- (210)-oriented Hf2TiO6 surface in No. 2: ML-r2SCAN+rVV10 surface energy 1.28 J/m2
- amorphous Ge29Sb11Nb60: ML-r2SCAN with HSE06's shift (remark: a learned potential made the glass; this method failed a lab check) predicted Tauc gap 2.60 eV
- MgSc3RhGa4TiO15 in No. 4: ML-DFT (r2SCAN) electronic permittivity by r2SCAN 4.60
- PbTiO3 in P63mc: ML-hybrid DFT (HSE06) predicted band gap 3.28 eV